ML-r2SCAN meta-GGA gives crystalline NbRe/Al₂O₃, with 4.5 O/nm² at the interface (remark: a learned potential made the glass; this method failed a lab check) a WF_eff of 4.38 eV.
ML-r2SCAN meta-GGA predicts that Ir₂Mg₃Sb₃ (Cmcm, orthorhombic) has a plasma frequency of 3.50 eV.